Values estimated by a neural network for known or invented materials:

ML-DFT-r2SCAN run on Y2Cu2O2TeS in #99 finished: largest thickness coupling k2 = 0.53 %
ML-r2SCAN+rVV10 and r2SCAN run on LaGa3As4 in P-43m finished: largest thickness coupling k2 = 0.54 %
ML-r2SCAN+rVV10 and r2SCAN run on CdGa2Cu2SnS6 in P4bm finished: largest thickness coupling k2 = 1.04 %
ML-r2SCAN+U and HSE06 run on YMgO3 in P63cm finished: largest thickness coupling k2 = 0.21 %